Calculated results with some random noise added

| Compound | Case | Theory | Remark | Ε(+2/+1) − E_V [eV] |
|---|---|---|---|---|
| monoclinic HfO2 | fluorine replacing an oxygen atom paired with a V_Hf vacancy | approximate HSE06 | the host may rearrange around F_O–v_Hf(+2); a lower state of F_O–v_Hf(+2) may be missing; the host may rearrange around F_O–v_Hf(+1) | 0.87 |